Estimated by a model fitted to DFT

estimated r²SCAN+rVV10 predicts that orthorhombic HfTe₅(010) grown on wurtz-stannite Cu₂HgSiSe₄(010) (remark: this method failed a lab check: work of separation) has an interface separation energy of 0.25 J/m^2.
estimated r²SCAN+rVV10 gives P-3m1 Co2AlSi2(0001) on Pm-3n V3Ge(111) an interface separation energy of 4.72 J/m^2.
estimated r²SCAN+rVV10 predicts that Pm-3m K3AuO(110) on R-3m B6P(10-11) has an interface separation energy of 0.68 J/m^2.
estimated r²SCAN+rVV10 gives TiSi₂(001) [Fddd] grown on cubic BeS(110) (remark: this method failed a lab check: work of separation) an interface separation energy of 0.83 J/m^2.
estimated r²SCAN+rVV10 predicts that L12 CuAu₃(100) grown on hexagonal InGaO₃(112̄0) (remark: this method failed a lab check: work of separation) has an interface separation energy of 1.47 J/m^2.
estimated r²SCAN+rVV10 predicts that hexagonal Re(0001) grown on hexagonal La(0001) has an interface separation energy of 3.3 J/m^2.
estimated r²SCAN+rVV10 gives V-terminated A15-type V₃Si(001) with a TiAl(101) overlayer (remark: this method has passed no lab check, and failed one on pairs that react) a work of interfacial separation per unit area of 3.82 J/m^2.
estimated r²SCAN+rVV10 gives tetragonal Mo₅Si₃(100) grown on orthorhombic Ti₉Se₂(010) an interface separation energy of 3.17 J/m^2.
estimated r²SCAN+rVV10 gives cubic FeSi(110) grown on tetragonal ZrO₂(100) an interface separation energy of 1.6 J/m^2.
estimated r²SCAN+rVV10 predicts that tetragonal Pt₃Ge(101) grown on body-centered tetragonal In(101) has an interface separation energy of 2.5 J/m^2.
estimated r²SCAN+rVV10 gives fcc Cu(100) grown on tetragonal ZrAl₃(001) an interface separation energy of 3.29 J/m^2.
estimated r²SCAN+rVV10 predicts that tetragonal Ta₃B₂(111) grown on D03 Fe₃Si(111) has an interface separation energy of 4.78 J/m^2.
estimated r²SCAN+rVV10 predicts that trigonal HfTe₂(0001) grown on rhombohedral RbTmO₂(101̄4) (remark: this method failed a lab check: work of separation) has an interface separation energy of 0.39 J/m^2.
estimated r²SCAN+rVV10 predicts that hexagonal Be(0001) grown on chalcopyrite AgAlTe₂(110) (remark: this method failed a lab check: work of separation) has an interface separation energy of 0.78 J/m^2.
estimated r²SCAN+rVV10 predicts that rock-salt HoS(100) grown on cubic NaCl(110) (remark: this method failed a lab check: work of separation) has an interface separation energy of 0.57 J/m^2.
estimated r²SCAN+rVV10 gives Fm-3m GeTe(100) on F-43m ZnS(100) an interface separation energy of 0.46 J/m^2.
estimated r²SCAN+rVV10 gives P63/mmc Ti3Al(10-10) on Fm-3m PbSe(110) (remark: this method failed a lab check: work of separation) an interface separation energy of 2.24 J/m^2.
estimated r²SCAN+rVV10 gives P4/mmm TiAlN2(001) [rock salt (100)] on Pnma Nd2S3(101) (remark: this method failed a lab check: work of separation) an interface separation energy of 0.99 J/m^2.
estimated r²SCAN+rVV10 gives pyrite-type CuS₂(110) grown on hexagonal Cd(101̄0) an interface separation energy of 1.03 J/m^2.
estimated r²SCAN+rVV10 gives B₂₇-TiB(101) grown on tetragonal MgF₂(100) (remark: this method failed a lab check: work of separation) an interface separation energy of 1 J/m^2.
estimated r²SCAN+rVV10 predicts that C49 ZrSi₂(001) grown on cubic PdCu₃(100) has an interface separation energy of 3.3 J/m^2.
estimated r²SCAN+rVV10 gives D03 LaMg₃(111) grown on fcc Cu(110) an interface separation energy of 2.72 J/m^2.
estimated r²SCAN+rVV10 gives cubic LuPd(110) grown on rhombohedral SrCN₂(112̄0) (remark: this method failed a lab check: work of separation) an interface separation energy of 1.16 J/m^2.
estimated r²SCAN+rVV10 predicts that Pm-3m TmMg(100) on Pnma NiGe(011) has an interface separation energy of 3.27 J/m^2.